{"formula": "TaP (103)/XeF4 (100) stack", "xc": "ML-r2SCAN+rVV10 with HSE06 band edges", "remark": "this method failed a lab check", "n-type barrier height [eV]": 1.60}
{"formula": "Ni4Ti2HfAs4", "sg": "Pm, no. 6", "xc": "ML-r2SCAN", "rigidity modulus [GPa]": 73}